Surrogate-model predictions

compound & functional & remark & work of separation [J/m^2] \\
\hline
NdCd (111) deposited on WS$_{2}$ (0001) & surrogate r2SCAN+rVV10 & this method failed a lab check: work of separation & 1.31 \\
Nb$_{3}$Au (100) deposited on YCu$_{5}$ (10$\bar{1}$0) & surrogate r2SCAN+rVV10 & - & 3.45 \\
I4/mmm In(101) on F-43m TiNiSn(110) & surrogate r2SCAN+rVV10 & this method failed a lab check: work of separation & 2.02 \\
Fm-3m PbSe(100) on F-43m CuBr(110) & surrogate r2SCAN+rVV10 & - & 0.26 \\
Pt (100) deposited on Ti$_{2}$GaN (0001) & surrogate r2SCAN+rVV10 & - & 6.63 \\
monoclinic MoTe$_{2}$ (001) deposited on NaInSe$_{2}$ (01$\bar{1}$2) & surrogate r2SCAN+rVV10 & this method failed a lab check: work of separation & 0.2 \\
Ba$_{3}$P$_{4}$ (010) deposited on CaH$_{2}$ (001) & surrogate r2SCAN+rVV10 & - & 0.67 \\
SrCaSn (100) deposited on AlGaN$_{2}$ (010) [wurtzite (10-10)] & surrogate r2SCAN+rVV10 & - & 1.61 \\
In (001) deposited on TaN (10$\bar{1}$0) (P$\bar{6}$m2) & surrogate r2SCAN+rVV10 & - & 1.1 \\
Fm-3m Ag(111) on I-42d CuBS2(110) & surrogate r2SCAN+rVV10 & this method failed a lab check: work of separation & 0.67 \\
V$_{2}$B$_{3}$ (010) deposited on Mo$_{3}$B$_{2}$ (201) & surrogate r2SCAN+rVV10 & - & 4.73 \\
CdSiAs$_{2}$ (110) deposited on CaMg$_{2}$N$_{2}$ (10$\bar{1}$1) & surrogate r2SCAN+rVV10 & - & 0.85 \\
Im-3m Ta(100) on Fm-3m YSb(100) & surrogate r2SCAN+rVV10 & - & 2.06 \\
Ba (110) bonded to N-terminated Ta$_{2}$N (0001) (ε-Fe2N type) & surrogate r2SCAN+rVV10 & this method has passed no lab check, and failed one on pairs that react & 2.18 \\
P6/mmm TaB2(0001) on P6/mmm CoSn(0001) & surrogate r2SCAN+rVV10 & - & 5.3 \\
Pna21 MgGeN2(010) on P4/nmm SnO(001) & surrogate r2SCAN+rVV10 & - & 0.63 \\